* monoclinic Cu2MgSiTe3S [#8], substitutional Li impurity at the Mg site: ML-r2SCAN+rVV10 with HSE06 band edges (remark: further charges may be stable) acceptor ionization energy (0/−) 0.1 eV
* tetragonal Sn [#141], isolated Al solute atom: ML-r²SCAN E_sol relative to the pure solute element 0.4 eV